Calculated results with some random noise added

approximate HSE06 run on polar orthorhombic HfO2, nearest-neighbor pair of an extra, interstitial hydrogen atom and a tantalum atom occupying a hafnium site finished: pair binding energy at total charge -3 = 0.87 eV